Estimates, from a fitted model

Columns: ML-estimated thermal conductivity κ [W/m·K]; ML-estimated bulk modulus [GPa]; ML-estimated linear thermal expansion coefficient [10⁻⁶ K⁻¹]
Ta4.6Nb0.4Si3 17.3, 220, 7.8
Rb2PtCu3F12 1.33, 34, 19.7
Na5AlTe4 0.91, 21, 28.6
Zn0.88Mg0.12Se 4.88, 62, 7.9
Co2Ge3 (P-4c2, no. 116) 9.1, 140, 13.5
KAlTe2 1.21, 20, 27.6
CuNbAsO 3.49, 130, 11.6
CrGeS3 3.58, 40, 11.4
SrTeAs2 1.23, 40, 15.2
La4Si3O12 3.15, 120, 8.3
As2PdS6 (C2/m, no. 12) 7.9, 25, 15.2
Sn4O3 2.23, 36, 14.5
RbHgPS4 (P212121, no. 19) 0.64, 20, 23.0
Sn0.94Sb0.06S 1.02, 31, 15.4
Ba3Ti2O7 1.55, 100, 12.1
HfS1.61Se0.39 5.6, 39, 12.1
Cu3NbS2.57Se1.43 2.86, 44, 11.4
Al0.76Ga0.24As 19.1, 74, 5.0
NaLa(MoO4)2 (C2/c, no. 15) 2.52, 76, 12.1
K5BiCl2O3 0.96, 23, 29.2
CaMgGeO4 3.68, 100, 8.6
BaGeAl2S6 1.01, 38, 10.9
AlTl6Ag3S6 0.297, 25, 19.0
Sb5S8 1.30, 27, 19.1